Task: estimate the ML model of a dielectric-dependent hybrid + spin-orbit coupling result for the junction between β-AlGaO3 and β-Al0.75Ga1.25O3, pseudomorphic on β-Al0.5Ga1.5O3(001) (remark: this method failed a lab check).
Answer: ΔE_c (β-Al0.75Ga1.25O3 relative to β-AlGaO3) -0.28 eV

Q: What does ML-HSE06 + spin-orbit coupling give for the junction between In0.375Ga0.625As and In0.4375Al0.375Ga0.1875P, pseudomorphic on GaAs(001) (remark: this method failed a lab check)?
A: The ΔE_v (In0.375Ga0.625As relative to In0.4375Al0.375Ga0.1875P) is 0.84 eV.

Q: What does ML-r2SCAN give for AuFe3P2(111) [F4_132]?
A: The workfunction is 4.72 eV.

Q: What does ML-r2SCAN+rVV10 give for P-43m Cu3NbSe4(110) with a Pn-3m Cu2O(110) overlayer (remark: this method failed a lab check)?
A: The W_sep is 1.27 J/m².